Estimates, from a fitted model

Columns: ML-estimated band gap E_g [eV]; ML-estimated highest zone-center phonon frequency [cm⁻¹]; ML-estimated volume per atom [Å³]; ML-estimated hardness [GPa]
ordered Al₀.₄In₀.₆Sb: 0.9, 320, 32, 3.19
SrC₆ON₂H₆F₂ (No. 7): 3.9, 3300, 10.7, 1.80
Ti2DyCu3Te4: 0.35, 260, 22, 2.63
HoTlS2: 2.0, 260, 26, 1.78
CuGa₀.₇₅In₀.₂₅SnSe₄: 1.2, 250, 25, 2.52
Cs₂Nd₄O₇: 4.5, 530, 18.9, 5.5
Cs₃V₂NbF₁₈: 3.9, 760, 18.0, 1.54
W7MoO16: 1.0, 760, 11.0, 14.7
Ge₂Sb₂Te₂S₃: 1.0, 300, 26, 1.01
Ta₂TiGeS₈: 0.8, 430, 20, 2.78
Rb₂PtBr₆: 1.8, 240, 32, 0.85
HgTe₉: 0.59, 160, 33, 0.72
La₃Cr₄O₁₆F: 2.8, 970, 14.7, 4.25
Cs2RbInBr6: 3.6, 200, 39, 0.58
RbSb₃(TeO₆)₂: 3.8, 850, 15.0, 5.1
SbOI (No. 12): 2.3, 520, 25, 1.38